Estimated by a model fitted to DFT

ML-HSE06 run on monoclinic HfO2, Ta at a site normally held by Hf directly beside the Mn interstitial (remark: shallow levels aren't counted) finished: thermodynamic charge transition level (+1/0) from the valence band = 4 eV
ML-estimated HSE06 run on α-quartz SiO2, Br_O substitutional defect with a single Al atom replacing Si as its nearest neighbour (remark: shallow levels aren't counted) finished: 0/-2 level, VBM-referenced = 6.84 eV
ML-predicted HSE06 run on w-AlN, Si occupying one Al site paired with Sn at a site normally held by Al at nearest-neighbour distance (remark: shallow levels aren't counted) finished: ε(0/-2) − E_V = 5.42 eV